# Output of a DFT surrogate for materials that may not exist (not simulated directly)

TaPd₂Si₂ (space group P3̄m1)
functional: ML-r2SCAN
formation energy: -0.44 eV/atom